Task: estimate the ML-r2SCAN result for glassy Te-Ge-Se (30 at.% Ge and 20 at.% Se, balance Te) (remark: a learned potential made the glass).
Answer: total dielectric constant (electronic + ionic) 19.4

Q: What does ML-r2SCAN give for glassy Ta₀.₄₈Hf₀.₄Al₀.₁₂O₂.₁₈ (remark: a learned potential made the glass)?
A: The total dielectric constant (electronic + ionic) is 17.0.

Task: estimate the ML-r2SCAN result for amorphous Zn55Si21W17Ge7 oxide (remark: a learned potential made the glass).
Answer: total dielectric constant (electronic + ionic) 9.9

Q: What does ML-r2SCAN give for glassy Si₀.₈₆Hf₀.₁₄Ox (remark: a learned potential made the glass)?
A: The total dielectric constant (electronic + ionic) is 4.78.